A fitted model's guesses for materials that may not exist

With ML-r²SCAN, without spin-orbit coupling, over all directions, we obtain for Ag2Al6Li4Se3S9 (C2) a mean electron mass of 0.34 electron masses.
With ML-HSE06, we obtain for the (001) MnS8O4F4·4H2O surface (P-1) (from the bulk band edges) an ionization potential of 6.28 eV.
With ML-r²SCAN, we obtain for a TaV gate electrode on HfO2 (remark: a learned potential made the glass) a unrelaxed work of separation of 3.52 J/m².
Calculations on the interchange of one Al atom and one Ta atom in TaAl2 intermetallic (Fd-3m) (charge: 0) with ML-r²SCAN yield an energy to exchange two nearby atoms of 1.97 eV.
Calculations on the (021) surface of tin sulfide (SnS2) (Cmce) with ML-r²SCAN+rVV10 yield a surface energy of 0.33 J/m².
Calculations on Hg4FeS2Cl5 (P2_1) with ML-r²SCAN+rVV10 yield a mean electron mass of 4.3 electron masses.
With ML-r²SCAN, we obtain for Ba4Mg2Cd2Sb5 (Pc) a hole mass of 0.90 m_e.
Calculations on ML α-In2Se3 (octahedral In down)/VN(100) with ML-r²SCAN+rVV10 yield a unrelaxed work of separation of 0.75 J/m².